Provenance: each value below was estimated by a machine-learned model emulating the named method, and none was calculated or measured. Some random noise has been added.

In ML-HSE06, the neutral-pair binding energy associated with the H-on-O substitution with the N_O substitutional defect as its nearest neighbour in rutile TiO2 is 0.2 eV.
For the pair stabilization energy (energy saved by combining two neutral defects into a neutral complex) for a single vanadium interstitial adjacent to an extra vanadium atom between lattice sites in hafnon, HfSiO4, the ML-HSE06 value is about 1.4 eV.
Result for BN (F-43m) in which the N vacancy has captured Ru at an interstitial site, ML-HSE06 level, binding energy (energy released when two neutral defects form a neutral pair): about 8.3 eV.
Entry for substitutional Si on the O site and a single Cl atom replacing O in adjacent positions in the TiO2 (P42/mnm) lattice: ML-HSE06 neutral-state binding energy = 1.26 eV.
Based on ML-HSE06, the association energy (energy released on pairing, with all species neutral) for the nearest-neighbour pair of Nb at a site normally held by La and a vacancy on the La sublattice in LaAlO3 is estimated at 5.1 eV.
As for a defect pair in In0.5Ga0.5As, with In and Ga in alternate (001) planes (the real alloy is mostly random) with Cd substituting for Ga next to Nb at a site normally held by Ga, the neutral-state binding energy with ML-HSE06 comes out at 1.12 eV.
Result for Se occupying one O site and Fe substituting for Ga in adjacent positions in the crystalline InGaZnO4, with Ga and Zn ordered in rows lattice, ML-HSE06 level, binding energy (cost of moving the two defects far apart, all species neutral): 1.1 eV.
In the ML-HSE06 description of substitutional Sb on the S site and a single As atom replacing Zn side by side in ZnS (F-43m), the pair dissociation energy (energy needed to split the neutral pair into isolated neutral defects) is about 3.4 eV.
With ML-HSE06, the neutral-pair binding energy (positive when the pair is more stable than its separate neutral parts) for an interstitial F atom in the first coordination shell of Ba substituting for Al in α-Al2O3 is 0.64 eV.
Within the ML-HSE06 approximation, the neutral-state binding energy for the 1NN complex of substitutional Si on the Se site with B substituting for Zn in ZnSe takes the value 2.3 eV.
The value we adopt for the ML-HSE06 binding energy (separated minus paired, all defects neutral) of the F_Se substitutional defect adjacent to the Ni_i defect in zinc-blende ZnSe is about 0.8 eV.
Q: What is the ML-HSE06 pair stabilization energy (energy saved by combining two neutral defects into a neutral complex) for the nearest-neighbour configuration of one Sb atom in place of a host Ti atom and the O monovacancy in anatase TiO2? A: about 0.8 eV.
The defect-defect binding energy for a single Cl interstitial as a nearest neighbour of substitutional N on the O site in CeO2 (Fm-3m) (remark: all defects neutral), according to ML-HSE06, is about 0.47 eV.
